Crystal, Symmetry, Case, Functional, Remark, Result
Sr2InO3, R-3m, -, ML-r2SCAN meta-GGA, -, enthalpy of formation -2.4 eV atom⁻¹
Pa4Ni3Ag12Pd4Ru, P2_1/c, -, ML-r2SCAN meta-GGA, -, intraband plasma frequency 2.6 eV
amorphous 68GeO2·19SiO2·13HfO2, -, -, ML-r2SCAN meta-GGA, a learned potential made the glass, static dielectric constant 6.4
YBiO3(01-15), R-3, -, ML-r2SCAN meta-GGA, -, surface energy σ 0.6 J/m2
Ag3AsSe4, Pmn2_1, "vacancy-mediated silver self-diffusion, ion charge: 1, path: the easiest", ML-r²SCAN on a learned potential's paths, -, barrier height for migration 0.3 eV
Li2CdSiTe4(101), I-42m, -, ML-r²SCAN+rVV10, -, IP 5.2 eV
Hf4Mn11Al12Rh2, I4/mmm, -, ML-r2SCAN meta-GGA, -, shear modulus μ 82 GPa
amorphous 50.4Al2O3·42.5HfO2·7.1Y2O3, -, -, ML-r²SCAN with HSE06's shift, a learned potential made the glass; this method failed a lab check, predicted Tauc gap 5.9 eV